Estimates, from a fitted model

# ML-estimated atomic volume [Å³ per atom]; ML-estimated bulk modulus [GPa]; ML-estimated linear thermal expansion coefficient [ppm/K]; ML-estimated Debye characteristic temperature [K]
Zn$_2$TiAg$_2$S$_4$, 19.94, 56, 11, 255
Cu$_3$BO$_3$F$_3$, 11.14, 73, 11, 379
Cu$_4$LiAs$_3$O$_{12}$, 11.74, 65, 10, 391
O$_2$Rb$_2$Rh$_3$, 21.3, 43.2, 21, 200
Mn$_2$LaTa$_2$N$_7$, 11.62, 187, 9, 457
BaSiS2O [P212121], 23.3, 32.8, 14, 259
ZrCs$_6$Cl$_6$, 39.1, 14.1, 37, 135
Ag$_{0.4}$K$_{0.6}$BiW$_2$S$_8$, 23.4, 31.8, 15, 189
H$_5$Ga$_5$Ag$_2$SSeCl$_2$, 17.56, 28.3, 19, 204
triclinic ZrH$_6$C$_3$I$_3$NO [P-1, triclinic], 18.00, 10.6, 25, 167
La$_2$Rh$_3$, 20.6, 101, 12, 194
DyAlCu$_2$, 16.74, 96, 16, 291
Nb$_{0.68}$P$_{0.32}$, 15.80, 205, 8, 438
KCaPH$_2$O$_5$, 12.02, 47.4, 20, 424
CaZnSeO, 18.87, 70, 12, 315
Na$_2$LiZnSb$_3$F$_{20}$, 13.88, 20.0, 26, 273